Rough figures, taken from calculations and perturbed at random.

Estimated hole barrier for PdSn on SiGe(001) (remark: this method failed its lab check) (approximate r2SCAN with HSE06 band edges): about -0.03 eV.
This section concerns W incorporated on the Hf sublattice adjacent to La incorporated on the Hf sublattice in ordered Hf0.5Zr0.5O2 (Pc, #7, ordered mixed crystal) (remark: some electrons of La_Hf–W_Hf(-4) may be the host's own), whose metastable transition level below conduction band (-3/-4) in approximate hybrid DFT (HSE06) is about 1.14 eV.
With approximate DFT (r2SCAN), the segregation energy at the deepest site for Rh-doped Ta at 400 K is about -0.70 eV.
The approximate hybrid DFT (HSE06) transition level below conduction band (-1/-2) for Y incorporated on the Hf sublattice adjacent to Ta incorporated on the Hf sublattice in monoclinic HfO2 (P21/c, #14) is about 0.54 eV.
In this work, the metastable transition level below conduction band (0/-1) for C on N's site next to interstitial F in wurtzite GaN (P63mc) (remark: C_N–F_i can rearrange into a lower defect) at the approximate hybrid DFT (HSE06) level is 0.8 eV.
For B on Si's site next to interstitial K in alpha-quartz SiO2 (P3221) (remark: the host may rearrange around B_Si–K_i(-2); some electrons of B_Si–K_i(-2) may be the host's own), we find the approximate PBE0 transition level above valence band (0/-2) to be 8.46 eV.
The approximate hybrid DFT (HSE06) prediction for the transition level below conduction band (+1/0) of a vacancy on the N sublattice adjacent to Ca incorporated on the Ga sublattice in wurtzite GaN is 2.1 eV.
With approximate hybrid DFT (HSE06), the binding energy (positive if they attract) (Fermi level at the conduction band's bottom) for Zn on In's site next to Zn on In's site in zinc-blende InP (F-43m) is about -0.34 eV.
If approximate hybrid DFT (HSE06) is used for H at an interstitial site adjacent to F incorporated on the O sublattice in cubic O3Sc2, the resulting metastable transition level below conduction band (+1/0) is 4.1 eV.
We report the approximate hybrid DFT (HSE06) binding energy (positive if they attract) (between neutral defects) for Sn incorporated on the Ga sublattice adjacent to Mg incorporated on the Ga sublattice in β-Ga2O3 (C2/m, #12) as about 4.26 eV.
In approximate DFT (r2SCAN), the metastable transition level above valence band (0/-1) associated with a vacancy on the Si sublattice adjacent to F incorporated on the O sublattice in zircon-type HfO4Si (remark: the host may rearrange around F_O–v_Si(0); F_O–v_Si can rearrange into a lower defect) is 2.9 eV.
Applied to an oxygen divacancy in A-La2O3, approximate DFT (r2SCAN) gives the binding energy (positive if they attract) (v_O(-2) + v_O(-2) → v_O–v_O(-4)) as -0.15 eV.
Using approximate DFT (r2SCAN), we find that the free energy of segregation to grain boundaries for I-doped Co at 750 K is -1.48 eV.
For a system consisting of Ga_Si at the a-Pt0.50Si0.50/Si contact (sample 2, plane 1, site 1, neighbours: 2 Pt, 2 Si), the approximate r2SCAN (VASP, relaxed) segregation energy from the bulk is -0.54 eV.
[approximate HSE06 with spin–orbit coupling] The electron barrier from the first layer into the second for the In0.0625Al0.8125Ga0.125As/InP interface (substrate: InP(001)) is about -0.56 eV.
With exchange and correlation described by approximate DFT (r2SCAN), the lowest energy found relative to the nearest pair (charge -1, 4.33 Å apart) for Y incorporated on the Al sublattice adjacent to N incorporated on the O sublattice in corundum (Al2O3) is -0.1 eV.
